A fitted model's guesses for possibly hypothetical materials

Within ML-r²SCANh, InZnON [R-3m] is found to have a static dielectric constant ε0 of 13.0.
Ge7F25 [P1] was studied in ML-DFT-r2SCAN, where its static dielectric constant ε0 equals 10.5.
RhTiBaO6 [P-31c] was studied in ML-r²SCAN and HSE06, where its static dielectric constant ε0 equals 27.1.
ScLiSiO4 [Pc] was studied in ML-r²SCAN+U and HSE06, where its static dielectric constant ε0 equals 9.4.
BiAg47S24 [Amm2] was studied in ML-DFT-r2SCAN, where its static dielectric constant ε0 equals 15.4.
MgTi14O25 [C2/c] was studied in ML-PBEsol+U, where its static dielectric constant ε0 equals 26.2.
In3V4SiCl6F10 [Pm] was studied in ML-r²SCAN+U and HSE06, where its static dielectric constant ε0 equals 11.5.
Within ML-r²SCAN and r²SCAN+rVV10, HfGe2F8 [C2/m] is found to have a static dielectric constant ε0 of 10.8.
LiGaN4H8 [P2_1] was studied in ML-r²SCAN and r²SCAN+rVV10, where its static dielectric constant ε0 equals 4.57.
C2H18MnN2O12S2 [P-1] was studied in ML-r²SCAN+U and HSE06, where its static dielectric constant ε0 equals 5.52.
Pt2Fe2O7 [P-1] was studied in ML-r²SCAN+U and HSE06, where its static dielectric constant ε0 equals 14.8.
K2SeF2Cl4 [I4/m] was studied in ML-HSEsol, where its static dielectric constant ε0 equals 9.8.
Ca3Ge6O12Cl2 [P-3] was studied in ML-DFT-r2SCAN, where its static dielectric constant ε0 equals 11.6.
Within ML-r²SCANh, BeZn3Se4 [P-31m] is found to have a static dielectric constant ε0 of 10.1.
Within ML-DFT-r2SCAN, Mo3Bi2O12 [C2/c] is found to have a static dielectric constant ε0 of 28.6.
Within ML-r²SCAN and HSE06, Er3MnAlS7 [P63] is found to have a static dielectric constant ε0 of 15.8.
Ca2Ge3O8 [C2/m] was studied in ML-DFT-r2SCAN, where its static dielectric constant ε0 equals 10.5.
Within ML-DFT-r2SCAN, Mn2C6H2O4·2H2O [C2/m] is found to have a static dielectric constant ε0 of 5.18.
Ba4YSbO8 [Cmmm] was studied in ML-r²SCAN+rVV10, where its static dielectric constant ε0 equals 19.6.
Pb2PO3F [Ibam] was studied in ML-DFT-r2SCAN, where its static dielectric constant ε0 equals 23.6.
LuTaF8 [P21/m] was studied in ML-r²SCAN and r²SCAN+rVV10, where its static dielectric constant ε0 equals 7.4.
Within ML-DFT-r2SCAN, WSr2O4S [C2/c] is found to have a static dielectric constant ε0 of 11.0.
Within ML-DFT-r2SCAN, MgSiAsP [I2_12_12_1] is found to have a static dielectric constant ε0 of 10.5.
Mg7Mn2Al2V4O16 [P21/m] was studied in ML-r²SCAN+U and HSE06, where its static dielectric constant ε0 equals 11.8.